{"compound": "In0.4375Ga0.5625As/In0.5Al0.5As on GaAs0.0625Sb0.9375(001)", "method": "ML-HSE06+SOC", "predicted band gap Eg of the second layer [eV]": 1.03}
{"compound": "Si₀.₆₈₇₅Ge₀.₁₈₇₅Sn₀.₁₂₅/Ge₀.₈₄₃₇₅Si₀.₁₅₆₂₅, (001) orientation, at the in-plane lattice constant of AlAs", "method": "ML-HSE06+SOC", "predicted band gap Eg of the second layer [eV]": 0.83}
{"compound": "CdS₀.₃₇₅Se₀.₅₆₂₅Te₀.₀₆₂₅/Cd₀.₅₆₂₅Zn₀.₄₃₇₅Se, (001) orientation, at the in-plane lattice constant of GaSb", "method": "ML-HSE06+SOC", "predicted band gap Eg of the second layer [eV]": 1.49}
{"compound": "Hg₀.₁₂₅Zn₀.₅Mg₀.₃₇₅S₀.₃₇₅Se₀.₆₂₅/Mg₀.₇₅Cd₀.₂₅S, (110) orientation, at the in-plane lattice constant of GaAs", "method": "ML-HSE06+SOC", "predicted band gap Eg of the second layer [eV]": 3.76}
{"compound": "In0.0625Al0.9375As0.0625P0.9375/In0.25Al0.75As0.3125P0.6875 on GaAs(001)", "method": "ML-HSE06+SOC", "predicted band gap Eg of the second layer [eV]": 2.03}
{"compound": "Ge₀.₁₂₅Si₀.₈₇₅/In₀.₁₈₇₅Ga₀.₈₁₂₅As₀.₄₃₇₅P₀.₅₆₂₅, (001) orientation, at the in-plane lattice constant of Si", "method": "ML-HSE06+SOC", "predicted band gap Eg of the second layer [eV]": 1.34}
{"compound": "In₀.₆₈₇₅Ga₀.₃₁₂₅As₀.₅P₀.₅/In₀.₅Al₀.₅As₀.₀₆₂₅P₀.₉₃₇₅, (001) orientation, at the in-plane lattice constant of In₀.₄₃₇₅Al₀.₅₆₂₅As", "method": "ML-HSE06+SOC", "predicted band gap Eg of the second layer [eV]": 1.87}
{"compound": "GaP₀.₄₃₇₅As₀.₅₆₂₅/Ga₀.₆₈₇₅Al₀.₃₁₂₅As, (001) orientation, at the in-plane lattice constant of Al₀.₁₈₇₅Ga₀.₈₁₂₅As", "method": "ML-HSE06+SOC", "predicted band gap Eg of the second layer [eV]": 1.70}
{"compound": "In₀.₃₇₅Ga₀.₆₂₅As₀.₈₁₂₅Sb₀.₁₈₇₅/Mg₀.₅₆₂₅Zn₀.₄₃₇₅Se, (001) orientation, at the in-plane lattice constant of InP", "method": "ML-HSE06+SOC", "predicted band gap Eg of the second layer [eV]": 2.80}
{"compound": "GaSb₀.₈₇₅As₀.₁₂₅/Al₀.₈₇₅In₀.₁₂₅Sb, (001) orientation, at the in-plane lattice constant of GaSb", "method": "ML-HSE06+SOC", "predicted band gap Eg of the second layer [eV]": 1.34}
{"compound": "GaAs/Al₀.₁₈₇₅In₀.₈₁₂₅As, (001) orientation, at the in-plane lattice constant of Al₀.₅Ga₀.₅As", "method": "ML-HSE06+SOC", "predicted band gap Eg of the second layer [eV]": 0.79}
{"compound": "Al₀.₃₁₂₅Ga₀.₆₈₇₅As₀.₈₇₅Sb₀.₁₂₅/Al₀.₈₁₂₅In₀.₁₈₇₅P, (001) orientation, at the in-plane lattice constant of InP", "method": "ML-HSE06+SOC", "predicted band gap Eg of the second layer [eV]": 1.62}